Values estimated by a neural network for possibly hypothetical materials

compound	method	remark	result
junction between InxGa1−xAs (x = 0.125) and Al0.8125Ga0.1875As0.4375P0.5625 grown on GaAs(110)	ML-HSE06+SOC	this method failed a lab check	ΔE_v (In0.125Ga0.875As relative to Al0.8125Ga0.1875As0.4375P0.5625) 0.7 eV
GaAs/Zn0.875Cd0.125S0.25Se0.75 on Si0.5Ge0.5(110)	ML-HSE06+SOC	this method failed a lab check	ΔE_v (GaAs relative to Zn0.875Cd0.125S0.25Se0.75) 1.1 eV
junction between ZnS1−xTex (x = 0.9375) and In0.8125Al0.1875As0.75P0.25 grown on In0.5625Al0.4375As(001)	ML-HSE06+SOC	this method failed a lab check	ΔE_v (ZnS0.0625Te0.9375 relative to In0.8125Al0.1875As0.75P0.25) 0.2 eV
junction between AlAs1−xPx (x = 0.875) and InxAl1−xP (x = 0.375) grown on Zn0.4375Mg0.5625S(110)	ML-HSE06+SOC	this method failed a lab check	ΔE_v (AlAs0.125P0.875 relative to In0.375Al0.625P) -0.2 eV
junction between ZnTe and InxAl1−xAs (x = 0.625) grown on In0.125Ga0.875As(001)	ML-HSE06+SOC	this method failed a lab check	ΔE_v (ZnTe relative to In0.625Al0.375As) 0.3 eV
In0.1875Al0.8125Sb/In0.3125Al0.375Ga0.3125As0.6875Sb0.3125 on InP(001)	ML-HSE06+SOC	this method failed a lab check	ΔE_v (In0.1875Al0.8125Sb relative to In0.3125Al0.375Ga0.3125As0.6875Sb0.3125) 0.4 eV
junction between InxAl1−xAs (x = 0.4375) and In0.1875Al0.3125Ga0.5As grown on InP(001)	ML-HSE06+SOC	this method failed a lab check	ΔE_v (In0.4375Al0.5625As relative to In0.1875Al0.3125Ga0.5As) -0.2 eV
junction between GaAs1−xPx (x = 0.8125) and AlxGa1−xAs (x = 0.4375) grown on Al0.4375Ga0.5625P(001)	ML-HSE06+SOC	this method failed a lab check	ΔE_v (GaAs0.1875P0.8125 relative to Al0.4375Ga0.5625As) -0.3 eV
junction between Zn0.8125Cd0.0625Mg0.125Te and GaAs grown on GaP(001)	ML-HSE06+SOC	this method failed a lab check	ΔE_v (Zn0.8125Cd0.0625Mg0.125Te relative to GaAs) 0.3 eV
junction between InxAl1−xAs (x = 0.0625) and GaAs grown on InP(001)	ML-HSE06+SOC	this method failed a lab check	ΔE_v (In0.0625Al0.9375As relative to GaAs) -0.6 eV
junction between Si1−xGex (x = 0.53125) and Si1−xSnx (x = 0.0625) grown on GaAs(001)	ML-HSE06+SOC	this method failed a lab check	ΔE_v (Si0.46875Ge0.53125 relative to Si0.9375Sn0.0625) 0.2 eV
junction between CdxMg1−xTe (x = 0.6875) and CdSe1−xTex (x = 0.4375) grown on CdTe(001)	ML-HSE06+SOC	this method failed a lab check	ΔE_v (Cd0.6875Mg0.3125Te relative to CdSe0.5625Te0.4375) 0.0 eV
junction between In0.1875Al0.6875Ga0.125N and AlxGa1−xN (x = 0.5) grown on In0.0625Ga0.9375N(0001)	ML-HSE06+SOC	this method failed a lab check	ΔE_v (In0.1875Al0.6875Ga0.125N relative to Al0.5Ga0.5N) 0.0 eV
junction between GaAs1−xSbx (x = 0.5625) and InxAl1−xAs (x = 0.5625) grown on GaAs(001)	ML-HSE06+SOC	this method failed a lab check	ΔE_v (GaAs0.4375Sb0.5625 relative to In0.5625Al0.4375As) 0.8 eV
CdTe/CdSe0.0625Te0.9375 on CdTe(001)	ML-HSE06+SOC	this method failed a lab check	ΔE_v (CdTe relative to CdSe0.0625Te0.9375) 0.0 eV
MgS0.875Se0.125/In0.125Al0.8125Ga0.0625P on GaAs(001)	ML-HSE06+SOC	this method failed a lab check	ΔE_v (MgS0.875Se0.125 relative to In0.125Al0.8125Ga0.0625P) -1.7 eV